Estimated by a model fitted to DFT

- C-type Sc2O3, complex formed by Cu at the Sc position and interstitial N: surrogate HSE06 association energy (Cu_Sc^{-} + N_i^{+} ⇌ (Cu_Sc–N_i)^{0}, isolated defects minus complex) 1.8 eV
- β-Si3N4 in P63/m, interstitial H next to interstitial Na: ML-predicted HSE06 association energy (H_i^{+} + Na_i^{+} ⇌ (H_i–Na_i)^{2+}, isolated defects minus complex) -0.57 eV
- aluminum nitride (AlN), complex formed by Cl at the N position and a vacant Al site: ML-predicted HSE06 association energy (Cl_N^{2+} + Va_Al^{2-} ⇌ (Cl_N–Va_Al)^{0}, isolated defects minus complex) 4.38 eV
- 4H-SiC in P63mc, complex formed by B at the C position and Ge at the C position: estimated HSE06 association energy (B_C^{0} + Ge_C^{+} ⇌ (B_C–Ge_C)^{+}, isolated defects minus complex) 1.13 eV